CoVBr6 (space group C2/m) by ML-HSE -> predicted VBM–CBM gap 1.40 eV
Mg2AlNi2Pd3Rh8 (space group I4/mcm) by ML-HSE -> predicted VBM–CBM gap 0.00 eV
barium gold indium antimonide (Ba2Au4InSb3) (space group P-4m2) by ML-HSE -> predicted VBM–CBM gap 0.00 eV
cesium yttrium sulfide (CsY7S8) (space group R-3m) by ML-HSE -> predicted VBM–CBM gap 0.00 eV
LiTmAg15Ga8Fe7Se32 (space group P2) by ML-HSEsol (remark: 4f levels left out) -> predicted VBM–CBM gap 1.22 eV
Cu8TiSi3S12 (space group P1) by ML-HSEsol -> predicted VBM–CBM gap 1.82 eV
chromium manganese silicide (CrMnSi4) (space group P2) by ML-HSE -> predicted VBM–CBM gap 0.51 eV
Sr2Y3Sb5F20 (space group P3m1) by ML-HSE -> predicted VBM–CBM gap 1.28 eV
MgNiGaSn intermetallic (space group F-43m) by ML-HSE -> predicted VBM–CBM gap 0.00 eV
potassium chromium oxide (K2Cr2O7) (space group C2/c) by ML-HSE -> predicted VBM–CBM gap 4.21 eV
NiSb2F12 (space group P-1) by ML-HSE -> predicted VBM–CBM gap 5.76 eV
ScCrBr6 (space group P-31c) by ML-HSE -> predicted VBM–CBM gap 3.15 eV
Eu3Pt13B2 (space group P6/mmm) by ML-HSE -> predicted VBM–CBM gap 0.00 eV
MnZnO2 (space group I-42d) by ML-GW (G0W0@r2SCAN) -> predicted VBM–CBM gap 1.87 eV
Fr2MnF5·H2O (space group Cmcm) by ML-HSE -> predicted VBM–CBM gap 3.97 eV
barium zirconium oxide (Ba3Zr2O7) (space group Ccce) by ML-DD-r2SCANH with spin-orbit coupling -> predicted VBM–CBM gap 5.84 eV
Ag2CdGeS4 (space group I-42m) by ML-HSE -> predicted VBM–CBM gap 1.64 eV
Rb2SeO4 (space group C2/m) by ML-HSE -> predicted VBM–CBM gap 5.77 eV
SeCl2 (space group P2_12_12_1) by ML-DD-RSH-CAM with spin-orbit coupling -> predicted VBM–CBM gap 3.70 eV
GaMnSbO6 (space group P4_2nm) by ML-HSE -> predicted VBM–CBM gap 2.64 eV
BaCuTeO5 (space group C2) by ML-HSE -> predicted VBM–CBM gap 3.35 eV
GeS2 (space group P6_3mc) by ML-HSE06+D3 -> predicted VBM–CBM gap 1.28 eV
tungsten rhodium oxide (WRhO4) (space group P2_1/c) by ML-HSE -> predicted VBM–CBM gap 0.58 eV
C8H8Cl2GaN2S2 (space group C2/c) by ML-HSE -> predicted VBM–CBM gap 3.48 eV
Li15Ca5Ti2Ni3N10 (space group Cc) by ML-HSE -> predicted VBM–CBM gap 0.81 eV
Ba12Te3MoO24 (space group R3) by ML-DD-r2SCANH with spin-orbit coupling -> predicted VBM–CBM gap 5.05 eV
Pr2OTe2 (space group Ibam) by ML-HSE (remark: 4f levels left out) -> predicted VBM–CBM gap 0.70 eV
thallium tungsten oxide (Tl2WO4) (space group Pnma) by ML-HSE -> predicted VBM–CBM gap 4.39 eV
thulium tantalum oxide (TmTaO4) (space group P2/m) by ML-HSE (remark: 4f levels left out) -> predicted VBM–CBM gap 5.29 eV
calcium beryllium nitride (Ca2BeN2) (space group C2/m) by ML-HSE -> predicted VBM–CBM gap 2.19 eV
Pb26H30O19 (space group C2) by ML-HSE -> predicted VBM–CBM gap 2.07 eV
Y6Mg3In2Te15 (space group P-1) by ML-HSE -> predicted VBM–CBM gap 1.43 eV